Values estimated by a neural network for known or invented materials

TlAg(TeO4)2 (C2/m); ML-HSE06; predicted band gap: 0.9 eV
rhombohedral Cs2HBr (R-3m, #166); ML-HSE06; predicted band gap: 4.1 eV